Machine-learning estimates, not calculations

Nb2Se(001)/NiS(02-21) interface by estimated r2SCAN+rVV10 => work of separation 1.2 J m⁻²
Hf(10-10)/TiSi2(111) [Fddd] interface by estimated r2SCAN+rVV10 => work of separation 3.8 J m⁻²
ZnSiAs2(101)/MgMoN2(10-12) interface by estimated r2SCAN+rVV10 => work of separation 0.9 J m⁻²
AlF3(10−10)/Ce(001) interface by estimated r2SCAN+rVV10 (remark: this method failed a lab check: a work of adhesion's change between two substrates) => work of separation 1.5 J m⁻²
Ni(111)/RbBr(110) interface by estimated r2SCAN+rVV10 (remark: this method failed a lab check: work of separation) => work of separation 0.4 J m⁻²
Cu(110)/MgF2(110) interface by estimated r2SCAN+rVV10 (remark: this method failed a lab check: work of separation) => work of separation 0.6 J m⁻²
Mo3Ge(110)/Ti(0001) interface by estimated r2SCAN+rVV10 => work of separation 5.2 J m⁻²
PbS(110)/Ca3PN(110) interface by estimated r2SCAN+rVV10 => work of separation 1 J m⁻²
Pnma ZrGe(001) on Pm-3m VIr3(110) by estimated r2SCAN+rVV10 => work of separation 4 J m⁻²
CaTiO3(100)/Sr(001) interface by estimated r2SCAN+rVV10 (remark: this method failed a lab check: a work of adhesion's change between two substrates) => work of separation 1 J m⁻²
Fd-3m SrPd2(110) on Pm-3m PrCd(110) by estimated r2SCAN+rVV10 => work of separation 2.5 J m⁻²
Rh(111)/LuRh2(110) interface by estimated r2SCAN+rVV10 => work of separation 4.2 J m⁻²
TaNi2(001)/Ni3Sn4(001) interface by estimated r2SCAN+rVV10 => work of separation 3.2 J m⁻²
hexagonal Co(10-10)/KZnF3(110) interface by estimated r2SCAN+rVV10 (remark: this method failed a lab check: work of separation) => work of separation 0.9 J m⁻²
P63/mmc Tl(0001) on P42/mmc PtS(100) by estimated r2SCAN+rVV10 (remark: this method failed a lab check: work of separation) => work of separation 1.7 J m⁻²
Pnma ThSe2(100) on P63mc BeO(11-20) by estimated r2SCAN+rVV10 => work of separation 0.3 J m⁻²
Cu3Au(111)/rhombohedral MoS2(0001) interface by estimated r2SCAN+rVV10 (remark: this method failed a lab check: work of separation) => work of separation 0.9 J m⁻²
Pm-3m PdCu3(100) on Fm-3m Al(110) by estimated r2SCAN+rVV10 => work of separation 3.4 J m⁻²
ZnSnP2(100)/Ga2Se3(010) interface by estimated r2SCAN+rVV10 => work of separation 0.7 J m⁻²
β-MoTe2(001)/LaMg2(111) interface by estimated r2SCAN+rVV10 => work of separation 1.5 J m⁻²
BaMg2Bi2(0001)/SnF4(001) interface by estimated r2SCAN+rVV10 => work of separation 0.8 J m⁻²
Ni2B(101)/Os(0001) interface by estimated r2SCAN+rVV10 (remark: this method has passed no lab check, and failed one on pairs that react) => work of separation 5.2 J m⁻²
SrSn(001)/V2GaC(0001) interface by estimated r2SCAN+rVV10 => work of separation 2.2 J m⁻²
BPO4(100)/hexagonal CdS(10-10) interface by estimated r2SCAN+rVV10 => work of separation 0.5 J m⁻²
BaPd(010)/cubic NbN(100) interface by estimated r2SCAN+rVV10 => work of separation 0.9 J m⁻²
FeGa3(001)/CaTe(100) interface by estimated r2SCAN+rVV10 => work of separation 0.6 J m⁻²
BaAg2(112)/HoMg(110) interface by estimated r2SCAN+rVV10 => work of separation 1.6 J m⁻²
CdGeAs2(110)/CaO(100) interface by estimated r2SCAN+rVV10 => work of separation 0.5 J m⁻²
P63/mmc AuSn(10-10) on Pmc21 InGaN2(110) [wurtzite (10-10)] by estimated r2SCAN+rVV10 (remark: this method failed a lab check: work of separation) => work of separation 1.6 J m⁻²
MnPt(101)/Nb2Se3(10-1) interface by estimated r2SCAN+rVV10 => work of separation 1.2 J m⁻²
P63/mmc Ho(10-11) on P63mc GaN(10-10) by estimated r2SCAN+rVV10 (remark: this method failed a lab check: work of separation) => work of separation 3 J m⁻²
Ir3Ge7(110)/Ag(111) interface by estimated r2SCAN+rVV10 => work of separation 1.9 J m⁻²